# Properties predicted by machine learning (not calculations)

- Zr2Ta2CrRh (#156): ML-DFT (r2SCAN) R at λ = 650 nm 62.0 %
- Rb2MgCdF6 (#123): ML-DFT (r2SCAN) energy separation to the next conduction band 3.63 eV
- HfMgZn3O6 (#4): ML-r²SCAN+U magnetic moment per atom 0.000 μ_B/atom
- Ba6Mg11F34 (#2): ML-DFT (r2SCAN) elastic modulus (E) 98 GPa
- Rb2Al2P2S (#12): ML-r²SCAN+SOC spin-orbit-induced spin splitting in the valence band 0.00 meV
- La3Ge3Si2 (#189): ML-DFT (r2SCAN) ε″ (interband, 5 eV) 8.8
- Ta2NbVGa2Pd2 (P3): ML-DFT (r2SCAN) cohesive energy per atom with spin-orbit coupling (SOC) 5.32 eV atom⁻¹
- CaBi2B4O10 (P-1): ML-hybrid DFT (HSE06) sub-bandgap reflectance 0.093
- RbUVO6(0 2 1) (#14): ML-DFT (r2SCAN) estimated surface bandgap E_g 1.68 eV
- YCo6Si4 (#187): ML-DFT (r2SCAN) lowest of the three principal unscreened plasma energies 1.97 eV
- BaBiO2Br (#63): ML-DFT (r2SCAN) frequency of the uppermost LO branch as q → 0 563 cm^-1
- Ti4TlAgAs6O24 (#81): ML-DFT (r2SCAN) hole polaron stabilization energy 461 meV
- Ba2SrWO6 (#11): ML-DFT (r2SCAN) electron Fröhlich coupling constant 3.64
- La3Ni2AgRu4 (#5): ML-r²SCAN+rVV10 F_vib including zero-point energy at 50 K 23.8 meV/atom
- Ni8ScSn8O3(BO3)15 (#11): ML-r²SCAN+U energy by which FM order is favored over the best competing order -3 meV per magnetic atom
- cubic RbI (110) deposited on trigonal BaMg2Sb2 (10-11): ML-r²SCAN+rVV10 with HSE06 band edges band offset CBM(film) − CBM(substrate) 0.65 eV
- Y3Rh4Ga4 (#139): ML-DFT (r2SCAN) DOS at the Fermi level 0.515 per eV per atom
- TaON (P21/c), interstitial H, in the growth that favours it most: ML-r²SCAN with HSE06 band edges (remark: further charges may be stable) formation energy in the +1 charge state with the Fermi level at the valence band maximum -0.92 eV
- Sr2CaNb4O8Te (#11): ML-r²SCAN and HSE06 frequency ω of the strongest infrared-active mode 506 cm^-1
- tetragonal Ta2Se (001) on orthorhombic TaVO5 (100): ML-r²SCAN+rVV10 with HSE06 band edges (remark: this method failed a lab check) E_F − E_v at the interface 3.43 eV
- YAg5F8 (#119): ML-DFT (r2SCAN) electron Fröhlich coupling constant 3.50
- CaIrBN (#129): ML-DFT (r2SCAN) spin polarisation P(E_F) -5 %
- Pt3NbIr4 (#139): ML-DFT (r2SCAN) DOS at the Fermi level (SOC included) 0.71 per eV per atom
- Fr2NaZn2In4Pb3F18 (#9): ML-DFT (r2SCAN) electron effective mass along c 2.40 m_e